# Neural-network predictions (not first-principles results)

Crystal	Method	Remark	Electron barrier [eV]
C2/m CuAl(112̄)/Pnma LaYO₃(001) interface	ML-r2SCAN+rVV10 with HSE06 band edges	this method failed a lab check	2.60
Pm3̄m HoTl(110)/P4mm PbTiO₃(210) interface	ML-r2SCAN+rVV10 with HSE06 band edges	this method failed a lab check; 4f levels left out	0.25
Fm3̄m Ag(111)/P4₁2₁2 MgAs₄(100) interface	ML-r2SCAN+rVV10 with HSE06 band edges	this method failed a lab check	0.81
P6₃/mmc Pr(0001)/C2/c Ta₂O₅(110) interface	ML-r2SCAN+rVV10 with HSE06 band edges	this method failed a lab check; 4f levels left out	0.41
P6₃/mmc Ti₂AlC(0001)/P4mm BaTiO₃(100) interface	ML-r2SCAN+rVV10 with HSE06 band edges	this method failed a lab check	0.06
Fm3̄m TbTe(100)/Aea2 Si₂CN₄(100) interface	ML-r2SCAN+rVV10 with HSE06 band edges	this method failed a lab check; 4f levels left out	2.58
I4/mcm CuAl2(211) on Im-3 IrAs3(110)	ML-r2SCAN+rVV10 with HSE06 band edges	this method failed a lab check	0.97
I4/mcm TiSb₂(110)/P4₂/nmc HfO₂(001) interface	ML-r2SCAN+rVV10 with HSE06 band edges	this method failed a lab check	1.53
Fddd TiSi₂(111)/R3̄m TlBiS₂(101̄4) interface	ML-r2SCAN+rVV10 with HSE06 band edges	this method failed a lab check	-0.29
Fm3̄m Au(100)/P3̄1m Li₂ZrF₆(101̄1) interface	ML-r2SCAN+rVV10 with HSE06 band edges	this method failed a lab check	2.05
P6̄2m TaN(112̄0)/F4̄3m ZnTe(110) interface	ML-r2SCAN+rVV10 with HSE06 band edges	this method failed a lab check	1.72
C2/m NbTe₂(201̄)/I4̄2m Ag₂ZnSnS₄(001) interface	ML-r2SCAN+rVV10 with HSE06 band edges	this method failed a lab check	0.83
P6/mmm YB₂(101̄1)/Pnma PrScO₃(101) interface	ML-r2SCAN+rVV10 with HSE06 band edges	this method failed a lab check; 4f levels left out	1.89
Pnma PtSi(100)/I4₁22 CdAs₂(100) interface	ML-r2SCAN+rVV10 with HSE06 band edges	this method failed a lab check	0.24
Fm-3m Cu(110) on P6322 CaTa4O11(11-20)	ML-r2SCAN+rVV10 with HSE06 band edges	this method failed a lab check	1.27
I4/m Ti₅Se₄(100)/Fm3̄m GeTe(100) interface, lattice match 2	ML-r2SCAN+rVV10 with HSE06 band edges	this method failed a lab check	0.16
P6̄2m TaN(112̄0)/P3̄m1 CaCd₂P₂(0001) interface	ML-r2SCAN+rVV10 with HSE06 band edges	this method failed a lab check	1.62
P3̄m1 Sb₂Te(0001)/Fd3̄m Si(100) interface	ML-r2SCAN+rVV10 with HSE06 band edges	this method failed a lab check	0.48
P6₃/mmc MnAs(101̄1)/Pnma SrZnO₂(101) interface	ML-r2SCAN+rVV10 with HSE06 band edges	this method failed a lab check	0.78
Fd-3m PrMg2(100) on P-421m BaS3(100)	ML-r2SCAN+rVV10 with HSE06 band edges	this method failed a lab check; 4f levels left out	0.81
Cmcm BaPd(010)/Fm3̄m NaCl(100) interface	ML-r2SCAN+rVV10 with HSE06 band edges	this method failed a lab check	0.97
Cmcm YSi(111) on R3m InSe(0001)	ML-r2SCAN+rVV10 with HSE06 band edges	this method failed a lab check	-0.04
P6̄m2 ZrTe(101̄1)/C2/c Y₂MoO₆(010) interface	ML-r2SCAN+rVV10 with HSE06 band edges	this method failed a lab check	0.24
Fm3̄m Au(110)/P6₃/mmc TlInS₂(101̄0) interface	ML-r2SCAN+rVV10 with HSE06 band edges	this method failed a lab check	0.16
P42/n Zr3Si(100) on P63/mmc BN(0001)	ML-r2SCAN+rVV10 with HSE06 band edges	this method failed a lab check	1.64
Cmcm CaAg(010) on R-3m PbFeO2(01-12)	ML-r2SCAN+rVV10 with HSE06 band edges	this method failed a lab check	0.32
P6₃/mmc Hf(101̄0)/I4̄2d CuBS₂(101) interface	ML-r2SCAN+rVV10 with HSE06 band edges	this method failed a lab check	1.25
Pbcn W₂C(010)/P3̄m1 Pr₂O₂Se(0001) interface, lattice match 2	ML-r2SCAN+rVV10 with HSE06 band edges	this method failed a lab check; 4f levels left out	0.90
Pm3̄m ScAl₃(111)/Pbcn BiVO₄(010) interface	ML-r2SCAN+rVV10 with HSE06 band edges	this method failed a lab check	0.35
P2₁3 RhSi(100)/Fm3̄m BaF₂(111) interface	ML-r2SCAN+rVV10 with HSE06 band edges	this method failed a lab check	2.94
F4̄3m NiMnSb(111)/I4/mcm CsN₃(110) interface	ML-r2SCAN+rVV10 with HSE06 band edges	this method failed a lab check	2.42
Pnma Ni2Si(001) on Pm-3m SrZrO3(110)	ML-r2SCAN+rVV10 with HSE06 band edges	this method failed a lab check	1.16